| Formula | Symmetry | Method | Bulk resistivity at room temperature [uOhm cm] |
|---|---|---|---|
| titanium diberyllide | Fd-3m | ML-r2SCAN | 20.5 |
| Mo4Ge3Ti | R3 | ML-r2SCAN | 91 |
| Fe2MnSi | C2/m | ML-PBEsol | 76 |
| Ga2Fe6TeSe3 | R3m | ML-r2SCAN | 132 |
| YV10Cr8Bi6Ru6 | P4mm | ML-r2SCAN | 60 |
| TbRu2P2 | I4/mmm | ML-r2SCAN | 22.2 |
| YPt5 | P6/mmm | ML-PBEsol+SOC | 25.6 |
| Sm3Co2B2N3 | Imm2 | ML-r2SCAN | 44.1 |
| Yb3AlV2Co15 | P-1 | ML-r2SCAN | 50 |
| WPt12 | I-42m | ML-PBEsol+SOC | 36.7 |
| Sc4Ta2C5 | C2/m | ML-r2SCAN | 35.5 |
| EuIr2Zn2 | I4/mmm | ML-PBEsol | 29.6 |